## K3AlP2 (Ibam)
ML-r²SCAN results
D_calc: 1.98 g/cm^3

## DyAl2PBr6 (Cmcm)
ML-r2SCAN+rVV10 results
D_calc: 3.81 g/cm^3

## AgNi4O8 (I4/m)
ML-r2SCAN+U results
D_calc: 5.69 g/cm^3

## Sr2OsO2Se2 (C2/m)
ML-r²SCAN results
D_calc: 6.58 g/cm^3

## Na12GaGe4VS18 (Cm)
ML-r2SCAN+rVV10 results
D_calc: 2.51 g/cm^3

## Ac2La3LuH18O18 (P63/m)
ML-r²SCAN results
D_calc: 4.90 g/cm^3

## La4Ga3CuRe (P4mm)
ML-r²SCAN results
D_calc: 7.46 g/cm^3

## Mg3MnNi6MoPt24 (P4mm)
ML-r²SCAN results
D_calc: 17.3 g/cm^3